For I3Ni, the room-temperature ML-estimated formation energy is -0.20 eV/at..
At ambient conditions the ML-estimated band gap energy of TlGaS1.4O0.6 is 2.56 electron volts.
% CH3N2ORb: ML-estimated static dielectric constant = 3.27
The ML-estimated Youngs modulus of monoclinic CFe2Si2Tb2 (C2/m, #12) is of order 205 GPa.
So the ML-estimated melting temperature of Sc4Si3 is 2032 K.
Cu3NaS4Ti is described by an ML-estimated E_g of 2.02 eV.
Ba4F24Ni2Te3 has an ML-estimated formation enthalpy of -2.9 eV/atom.
ML-estimated lattice constant c of hexagonal N5RhSr6 [P63/mcm, #193] is 14.2 Å at RT.